Neural-network predictions for known or invented materials

According to ML-r²SCAN+U, Cu3(PO4)2 (P21/c) has a formation energy of -1.76 eV per atom.